Surrogate-model predictions

monoclinic HfO2 in No. 14, As_Hf–Ti_Hf complex by ML-predicted HSE06 (remark: shallow levels aren't counted) -> (2-/4-) thermodynamic transition level above the valence band edge 5.01 eV
CuAu-I ordered InGaAs2, Al_In–Hf_Ga complex, ordered alloy structure by surrogate HSE06 -> E_bind (Al_In^{×} + Hf_Ga^{•} -> (Al_In–Hf_Ga)^{•}, positive means attraction) -0.01 eV
cubic BAs in F-43m, Si on As's site next to Sr on B's site by ML-predicted HSE06 -> E_bind (Fermi level in the middle of the gap, positive means attraction) 0.41 eV
4H-SiC, B_C–Li_i complex by ML-estimated HSE06 -> E_bind (Fermi level in the middle of the gap, positive means attraction) 1.03 eV
C in No. 227, In_C–C_i complex by ML-estimated HSE06 -> E_bind (In_C^{×} + C_i^{×} -> (In_C–C_i)^{×}, positive means attraction) 3.33 eV
zinc-blende SiGe, As_Si–Ge_i complex, ordered alloy structure by surrogate HSE06 (remark: shallow levels aren't counted) -> (3+/1+) thermodynamic transition level above the valence band edge 0.08 eV
rutile GeO2 in No. 136, Ni_Ge–Cu_i complex by surrogate HSE06 -> E_bind (Ni_Ge^{×} + Cu_i^{••} -> (Ni_Ge–Cu_i)^{••}, positive means attraction) 0.78 eV
alpha-GaN, Hf_Ga–H_i complex by estimated HSE06 -> E_bind (Fermi level at the conduction band minimum, positive means attraction) 1.19 eV
2H-WS2 in No. 194, La_W–Zn_W complex by surrogate HSE06 (remark: shallow levels aren't counted) -> (1-/2-) thermodynamic transition level below the conduction band edge 0.73 eV
rutile TiO2 in P42/mnm, Mg on Ti's site next to Te on O's site by estimated HSE06 -> E_bind (Mg_Ti′′ + Te_O^{••••••} -> (Mg_Ti–Te_O)^{••••}, positive means attraction) 1.28 eV
InGaZnO4 in No. 10, Zr_In–O_i complex, ordered alloy structure by estimated HSE06 (remark: shallow levels aren't counted) -> (1+/1-) thermodynamic transition level above the valence band edge 2.35 eV
YOF in No. 166, Pt hopping between interstitial positions, rhombohedral, q = +2 by ML-estimated r2SCAN -> migration barrier 1.89 eV
zinc-blende GaSb in F-43m, Ga on Sb's site next to Ge on Ga's site by surrogate HSE06 (remark: shallow levels aren't counted) -> acceptor ionization energy (0/1-) 0.03 eV
wurtzite AlN, Fe_Al–Mn_Al complex by surrogate HSE06 -> E_bind (Fe_Al^{×} + Mn_Al^{•} -> (Fe_Al–Mn_Al)^{•}, positive means attraction) 0.22 eV
Ga2O3 in No. 12, Pd hopping between interstitial positions, β-phase, q = +1 by estimated r2SCAN -> migration barrier 0.26 eV
sapphire (Al2O3), C_Al–N_i complex by ML-predicted HSE06 (remark: shallow levels aren't counted) -> (4+/3+) thermodynamic transition level above the valence band edge 0.39 eV
c-BN, Li_i–Li_i complex by ML-predicted HSE06 (remark: shallow levels aren't counted) -> (2+/0) thermodynamic transition level above the valence band edge 4.17 eV
ZrSiO4 in No. 141, F_O–In_Si complex by ML-HSE06 -> E_bind (F_O′ + In_Si′ -> (F_O–In_Si)′′, positive means attraction) 0.53 eV
α-quartz SiO2 in P3221, Al on Si's site next to interstitial O by ML-HSE06 -> E_bind (Al_Si′ + O_i′′ -> (Al_Si–O_i)′′′, positive means attraction) -1.47 eV
SnO in No. 129, Fe hopping between interstitial positions, tetragonal, q = +2 by surrogate r2SCAN -> migration barrier 0.71 eV
monoclinic ZrO2 in P21/c, As on O's site next to N on O's site by estimated HSE06 -> E_bind (Fermi level in the middle of the gap, positive means attraction) 1.24 eV
zircon-type HfSiO4, Ge_Hf–Si_Hf complex by ML-predicted HSE06 -> E_bind (neutral defects, positive means attraction) 0.29 eV
cubic Sc2O3 in No. 206, Nb_Sc–Ni_i complex by ML-estimated HSE06 (remark: shallow levels aren't counted) -> acceptor ionization energy (0/1-) 5.29 eV
diamond cubic Si in Fd-3m, Pd on Si's site next to Pd on Si's site by surrogate HSE06 (remark: shallow levels aren't counted) -> (1-/2-) thermodynamic transition level above the valence band edge 1.06 eV
2H-MoS2, Be_Mo–Ca_Mo complex by ML-estimated HSE06 -> E_bind (Be_Mo^{×} + Ca_Mo^{×} -> (Be_Mo–Ca_Mo)^{×}, positive means attraction) 1.77 eV
LaAlO3 in No. 167, Sn hopping between interstitial positions, rhombohedral, q = +2 by estimated r2SCAN -> migration barrier 1.49 eV
sinoite (Si2N2O), I_N–C_i complex by ML-HSE06 (remark: shallow levels aren't counted) -> (1+/0) thermodynamic transition level above the valence band edge 2.78 eV
β-Si3N4, Ga_Si–H_i complex by ML-estimated HSE06 -> E_bind (neutral defects, positive means attraction) 4.39 eV
wurtzite ZnO, Ca_Zn–S_O complex by ML-HSE06 -> E_bind (neutral defects, positive means attraction) -0.3 eV
bixbyite In2O3, Be_In–N_O complex by ML-estimated HSE06 -> E_bind (Fermi level in the middle of the gap, positive means attraction) 2.8 eV